A fitted model's guesses for materials that may not exist (not first-principles results)

Al8Co16Mn7Y (Fm-3m) by ML-r2SCAN → shear modulus 106 GPa
Ag7Mg7Fe3AlO3F27 (P3) by ML-r2SCAN+U → shear modulus 34 GPa